Machine-learning estimates, not calculations

{"compound": "HfO2", "space_group": "Pca21, #29", "system": "Zr_Hf–W_Hf center", "method": "estimated HSE06", "remark": "shallow levels aren't counted", "transition level above valence band (-1/-3) [eV]": 5.11}